Properties predicted by machine learning for real and hypothetical materials:

ML-r²SCAN run on amorphous ZrO₂ with an IrSb metal gate (remark: a learned potential made the glass; this method failed a lab check) finished: effective work function = 4.7 eV
ML-r²SCAN run on amorphous ZrO₂ with a PtSi metal gate (remark: a learned potential made the glass; this method failed a lab check) finished: effective work function = 4.2 eV